# Learned estimates of DFT results for possibly hypothetical materials (not calculations)

Calculations on LaMnF6 (#2) with ML-r2SCAN+U yield a formation energy of -3.61 eV/atom.

Calculations on Cu2MgO4 (P2/m) with ML-r2SCAN yield an electronic part of the relative permittivity at the r²SCAN level of 6.90.